compound & symmetry & method & ρ [g/cc] \\
\hline
RaIn$_2$F$_8$ & #5 & ML-r2SCAN+rVV10 & 6.43 \\
Y$_6$Mg$_2$Ge$_3$Sb$_3$Ir$_6$ & #20 & ML-r²SCAN & 9.4 \\